Output of a DFT surrogate for known or invented materials (not simulated directly)

formula	symmetry	method	bulk elastic modulus [GPa]
Tl3In15Se19	P21/m	ML-r2SCAN	27.9